Neural-network predictions for possibly hypothetical materials (not calculations):

When cubic Ac2 Co1 O6 Sb1 (Fm-3m) is calculated with ML-r2SCAN meta-GGA, the mean electron mass is 1.49 electron masses.
We ran ML-r²SCAN+rVV10 on triclinic ZnHAsO4·H2O (P-1) and found that its hole mass is 6.4 m_e.